Q: What does ML-r²SCAN+rVV10 give for trigonal RbYNb6Br18 (space group P-31c)?
A: The m* of holes parallel to the (001) plane is 8.5 m_e.